Estimated by a model fitted to DFT

compound	symmetry	case	theory	result
Si	-	pair made of an arsenic substitutional and an iron interstitial	ML-HSE06	pairing energy for neutral defects (energy cost of separating the pair) 0.09 eV
monoclinic ZrO2	P21/c	interstitial zinc diffusion, monoclinic, neutral	estimated HSE06	migration barrier 2.22 eV
HfZrO4	Pc	Ga on Zr's site next to Sb on Hf's site, an ordered alloy	ML-HSE06	pairing energy for Ga_{Zr} (q = 0) + Sb_{Hf} (q = +1) ⇌ (Ga_{Zr}–Sb_{Hf}) (q = +1) (energy cost of separating the pair) 0.19 eV
tetragonal SnO2	P42/mnm	interstitial manganese diffusion, rutile, +4 charge state	ML-estimated r²SCAN	migration barrier 1.2 eV